# A fitted model's guesses for real and hypothetical materials (not calculations)

## Si(110)/CuTe interface
ML-r²SCAN with HSE06 band edges results
remark: this method failed a lab check
n-SBH: 0.48 eV